compound & functional & remark & result \\
\hline
orthorhombic Ag2BaSnSe4 (001)/cubic antiperovskite K3OI (100) stack & ML-r2SCAN+rVV10 with HSE06 band edges & - & Ev(Ag2BaSnSe4) - Ev(K3OI) 0.98 eV \\
Cmcm KCuO2(010) on Pm-3m K3OI(100) & ML-r2SCAN+rVV10 with HSE06 band edges & - & Ev(KCuO2) - Ev(K3OI) -1.60 eV \\
tetragonal CaHI (001)/CrVO4-type InVO4 (011) stack & ML-r2SCAN+rVV10 with HSE06 band edges & - & Ev(CaHI) - Ev(InVO4) 2.10 eV \\
PbFCl-type NdSF (001)/monoclinic Ga2O3 (100) stack & ML-r2SCAN+rVV10 with HSE06 band edges & 4f levels left out & Ev(NdSF) - Ev(Ga2O3) 0.90 eV \\
stannite-type Cu2CdGeTe4 (001)/rhombohedral RbLuS2 (0001) stack & ML-r2SCAN+rVV10 with HSE06 band edges & - & Ev(Cu2CdGeTe4) - Ev(RbLuS2) -0.32 eV \\
cubic BaSnO3 (100)/hexagonal NaO (10-10) stack & ML-r2SCAN+rVV10 with HSE06 band edges & - & Ev(BaSnO3) - Ev(NaO) -0.97 eV \\
half-Heusler ZrCoBi (110)/cubic Si (110) stack, lattice match 2 & ML-r2SCAN+rVV10 with HSE06 band edges & - & Ev(ZrCoBi) - Ev(Si) -0.27 eV \\
cubic MgSe (100)/orthorhombic Sb2Se3 (100) stack & ML-r2SCAN+rVV10 with HSE06 band edges & - & Ev(MgSe) - Ev(Sb2Se3) 0.19 eV \\
cubic InP (110)/orthorhombic CaH2 (001) stack & ML-r2SCAN+rVV10 with HSE06 band edges & - & Ev(InP) - Ev(CaH2) 1.61 eV \\
Fm-3m NaBr(100) on Fm-3m KCl(100) & ML-r2SCAN+rVV10 with HSE06 band edges & - & Ev(NaBr) - Ev(KCl) 0.88 eV \\
cubic InSb (100)/monoclinic Al2O3 (100) stack & ML-r2SCAN+rVV10 with HSE06 band edges & - & Ev(InSb) - Ev(Al2O3) 4.18 eV \\
monoclinic Sc2Si2O7 (010)/tetragonal CdSnP2 (101) stack & ML-r2SCAN+rVV10 with HSE06 band edges & - & Ev(Sc2Si2O7) - Ev(CdSnP2) -2.92 eV \\
tetragonal Sr4P2O (001)/zinc-blende CrP (100) stack & ML-r2SCAN+rVV10 with HSE06 band edges & - & Ev(Sr4P2O) - Ev(CrP) -0.02 eV \\
R-3m RbTmO2(0001) on P2/c MgWO4(010), fit 2 & ML-r2SCAN+rVV10 with HSE06 band edges & 4f levels left out & Ev(RbTmO2) - Ev(MgWO4) 3.70 eV \\
tetragonal Si3Ge (112) [diamond structure (110)]/cubic InP (100) stack & ML-r2SCAN+rVV10 with HSE06 band edges & - & Ev(Si3Ge) - Ev(InP) 0.54 eV \\
cubic Rb2Te (111)/trigonal MgBe2N2 (10-11) stack & ML-r2SCAN+rVV10 with HSE06 band edges & - & Ev(Rb2Te) - Ev(MgBe2N2) 0.17 eV \\